Neural-network predictions (not calculations):

When amorphous SiO2/HfO2 with an oxide layer of 75% Sc and 25% V is calculated with ML-r2SCAN (remark: a learned potential made the glass; this method failed a lab check; the HfO2 is largely crystalline), the Vt shift is -0.151 V.
When the amorphous SiO₂/HfO₂ interface modified by a layer of yttrium oxide is calculated with ML-r2SCAN (remark: a learned potential made the glass; this method failed a lab check; the HfO2 is largely crystalline), the Vt shift is -0.389 V.
When the a-SiO₂/a-HfO₂ interface with Mo–Dy oxide interlayer (cation ratio 75:25) is calculated with ML-r2SCAN (remark: a learned potential made the glass; this method failed a lab check; the HfO2 is largely crystalline), the Vt shift is -0.240 V.
We ran ML-r2SCAN on amorphous SiO2/HfO2 with an oxide layer of 75% Gd and 25% B (remark: a learned potential made the glass; this method failed a lab check; the HfO2 is largely crystalline) and found that its Vt shift is -0.365 V.
We ran ML-r2SCAN on the a-SiO₂/a-HfO₂ interface with Sn–Eu oxide interlayer (cation ratio 75:25) (remark: a learned potential made the glass; this method failed a lab check; the HfO2 is largely crystalline) and found that its Vt shift is -0.118 V.
We ran ML-r2SCAN on the a-SiO₂/a-HfO₂ interface with Mg–Gd oxide interlayer (cation ratio 50:50) (remark: a learned potential made the glass; this method failed a lab check; the HfO2 is largely crystalline) and found that its Vt shift is -0.399 V.
We ran ML-r2SCAN on amorphous SiO2/HfO2 with an oxide layer of 75% Dy and 25% Rb (remark: a learned potential made the glass; this method failed a lab check; the HfO2 is largely crystalline) and found that its Vt shift is -0.798 V.
We ran ML-r2SCAN on the a-SiO₂/a-HfO₂ interface with Nb–Ag oxide interlayer (cation ratio 75:25) (remark: a learned potential made the glass; this method failed a lab check; the HfO2 is largely crystalline) and found that its Vt shift is -0.443 V.
When amorphous SiO2/HfO2 with an oxide layer of 75% Tl and 25% Ga is calculated with ML-r2SCAN (remark: a learned potential made the glass; this method failed a lab check; the HfO2 is largely crystalline), the Vt shift is -1.036 V.
We ran ML-r2SCAN on a-SiO₂/a-HfO₂ (V oxide layer, 3.6×10¹⁴ cations cm⁻²) (remark: a learned potential made the glass; this method failed a lab check; the HfO2 is largely crystalline) and found that its Vt shift is -0.233 V.
When amorphous SiO2/HfO2 with an oxide layer of 50% Sr and 50% Ti is calculated with ML-r2SCAN (remark: a learned potential made the glass; this method failed a lab check; the HfO2 is largely crystalline), the Vt shift is -0.628 V.
We ran ML-r2SCAN on amorphous SiO2/HfO2 with an oxide layer of 75% Po and 25% Sr (remark: a learned potential made the glass; this method failed a lab check; the HfO2 is largely crystalline) and found that its Vt shift is -0.943 V.
We ran ML-r2SCAN on a-SiO₂/a-HfO₂ (Be oxide layer, 10.9×10¹⁴ cations cm⁻²) (remark: a learned potential made the glass; this method failed a lab check; the HfO2 is largely crystalline) and found that its Vt shift is 0.054 V.
We ran ML-r2SCAN on the a-SiO₂/a-HfO₂ interface with Sc–Ta oxide interlayer (cation ratio 50:50) (remark: a learned potential made the glass; this method failed a lab check; the HfO2 is largely crystalline) and found that its Vt shift is -0.094 V.
We ran ML-r2SCAN on the a-SiO₂/a-HfO₂ interface with Nb–Na oxide interlayer (cation ratio 75:25) (remark: a learned potential made the glass; this method failed a lab check; the HfO2 is largely crystalline) and found that its Vt shift is -0.650 V.
When amorphous SiO2/HfO2 with an oxide layer of 75% Ga and 25% Pb is calculated with ML-r2SCAN (remark: a learned potential made the glass; this method failed a lab check; the HfO2 is largely crystalline), the Vt shift is -0.269 V.